{"formula": "Bi₃Li₂O₁₆Rb₆Ru", "sg": "I4̄m2", "xc": "ML-r2SCAN", "electron density-of-states effective mass [m0]": 4}
{"formula": "Cu₂Pt(NH₃)₂(CN)₆", "sg": "P3̄m1", "xc": "ML-r2SCAN+rVV10", "electron density-of-states effective mass [m0]": 8}
{"formula": "Be₅HgI₁₂", "sg": "C2", "xc": "ML-r2SCAN", "electron density-of-states effective mass [m0]": 1.7}
{"formula": "Bi₄Cu₂Ga₂Rb₂Se₁₅Zn₄", "sg": "P2₁/c", "xc": "ML-r2SCAN", "electron density-of-states effective mass [m0]": 0.7}
{"formula": "CdSeF6", "sg": "I4/mmm", "xc": "ML-r2SCAN", "electron density-of-states effective mass [m0]": 1.7}
{"formula": "AlCa(VO4)2", "sg": "C2/m", "xc": "ML-r2SCAN+U", "electron density-of-states effective mass [m0]": 5}
{"formula": "AsCl₆FrGeSr₃", "sg": "P4/mbm", "xc": "ML-r2SCAN+rVV10", "electron density-of-states effective mass [m0]": 1.3}
{"formula": "MnS₆Sb₃Tl", "sg": "P31c", "xc": "ML-r2SCAN", "electron density-of-states effective mass [m0]": 1.4}
{"formula": "AlB₆O₁₈RhSr₆", "sg": "R3̄", "xc": "ML-r2SCAN", "electron density-of-states effective mass [m0]": 15}
{"formula": "RaLa2ZnO5", "sg": "I4/mcm", "xc": "ML-r2SCAN", "electron density-of-states effective mass [m0]": 1.0}
{"formula": "Ba₃Hf₁₄O₃₈Rh₂Tl₂", "sg": "P2", "xc": "ML-r2SCAN", "electron density-of-states effective mass [m0]": 7}
{"formula": "Cs₂Li₂P₄U", "sg": "C2/m", "xc": "ML-r2SCAN+rVV10", "electron density-of-states effective mass [m0]": 8}